Estimated by a model fitted to DFT

Fd-3m Ti2C(111) on Pm-3m TiTc(100) / estimated r2SCAN+rVV10 / work of separation: 5.2 J/m2
ZnPtF6 (01-12) [R-3]/SnNb2O6 (100) [C2/c] / estimated r2SCAN+rVV10 / work of separation: 0.36 J/m2
ZnSe (110) [F-43m]/P (010) [Cmce] / estimated r2SCAN+rVV10 / work of separation: 0.24 J/m2
SrPd2 (111) [Fd-3m]/Pd2Si (11-21) [P-62m] / estimated r2SCAN+rVV10 / work of separation: 2.38 J/m2
Ti2AlC (0001) [P63/mmc]/HfB12 (100) [Fm-3m] / estimated r2SCAN+rVV10 / work of separation: 5.25 J/m2
R-3m LiPb(01-12) on P21/c MoO2(100) / estimated r2SCAN+rVV10 / work of separation: 1.49 J/m2
Pt3Ge (101) [I4/mcm]/SrMg2Sb2 (0001) [P-3m1] / estimated r2SCAN+rVV10 (remark: this method failed a lab check: work of separation) / work of separation: 1.81 J/m2
ZnIn2Se4 (100) [I-4]/LaOBr (001) [P4/nmm] / estimated r2SCAN+rVV10 / work of separation: 0.21 J/m2
AgGaSe2 (101) [I-42d]/MgH2 (110) [P42/mnm] / estimated r2SCAN+rVV10 / work of separation: 0.81 J/m2
Pt2Si3 (0001) [P63/mmc]/Ba3Nb2O8 (0001) [R-3m] / estimated r2SCAN+rVV10 (remark: this method failed a lab check: work of separation) / work of separation: 0.47 J/m2
Fm-3m Ag(100) on P63/mcm Zr5Al3C(10-10) / estimated r2SCAN+rVV10 / work of separation: 2.86 J/m2
Cu3Al (001) [Pmmn]/BaMg2P2 (0001) [P-3m1] / estimated r2SCAN+rVV10 (remark: this method failed a lab check: work of separation) / work of separation: 1.43 J/m2
P4/mmm NbIr(110) on P21/m HfS3(001) / estimated r2SCAN+rVV10 (remark: this method failed a lab check: work of separation) / work of separation: 2.03 J/m2
InP (110) [F-43m]/CuGaTe2 (110) [I-42d] / estimated r2SCAN+rVV10 / work of separation: 1.32 J/m2
MgCl2 (0001) [P-3m1]/PbF2 (111) [Fm-3m] / estimated r2SCAN+rVV10 / work of separation: 0.23 J/m2
LaCu2 (0001) [P6/mmm]/RbPrSe2 (0001) [R-3m] / estimated r2SCAN+rVV10 (remark: this method failed a lab check: work of separation) / work of separation: 0.69 J/m2
Fm-3m NbN(100) on I41md NbP(101) / estimated r2SCAN+rVV10 / work of separation: 2.47 J/m2
Cu2GeS3 (010) [Cc]/TaRuSb (110) [F-43m] / estimated r2SCAN+rVV10 / work of separation: 2.01 J/m2
Sr (0001) [P63/mmc]/SrAg5 (10-10) [P6/mmm] / estimated r2SCAN+rVV10 / work of separation: 1.52 J/m2
ScB2 (11-20) [P6/mmm]/CdP2 (100) [Pna21] / estimated r2SCAN+rVV10 (remark: this method failed a lab check: work of separation) / work of separation: 1.76 J/m2
P6/mmm BaAg5(10-10) on I4/mcm W2B(211) / estimated r2SCAN+rVV10 / work of separation: 2.34 J/m2
Cd (0001) [P63/mmc]/CuAlS2 (110) [I-42d] / estimated r2SCAN+rVV10 (remark: this method failed a lab check: work of separation) / work of separation: 0.46 J/m2
Fm-3m Cu(111) on P42/mnm V8N(110) / estimated r2SCAN+rVV10 / work of separation: 3.67 J/m2
Pnma GeS(001) on P63/mmc BN(0001) / estimated r2SCAN+rVV10 / work of separation: 0.2 J/m2